Rough figures, taken from calculations and perturbed at random

| formula | case | method | remark | transition level (2-/4-) above Ev [eV] |
|---|---|---|---|---|
| m-HfO2 | Ba–Mg defect pair (Ba_Hf–Mg_Hf) | approximate HSE06 | the host may rearrange around Ba_Hf–Mg_Hf(-2) | 2.87 |